Rough figures, taken from calculations and perturbed at random

At the approximate HSE06 level, the V(O)–Sn(Hf) pair in monoclinic HfO₂ in P2₁/c shows a (0/-) charge transition level above the VBM of 4.73 eV.